# Estimates from a network trained on simulations (not calculations)

Task: estimate the ML-r²SCAN result for tetragonal HfPd4Cu (P4/mmm).
Answer: B/G ratio 2.94

Task: estimate the ML-r2SCAN+rVV10 result for CaO(100) with an Ag3Sn(001) overlayer.
Answer: interfacial dipole shift 1.80 eV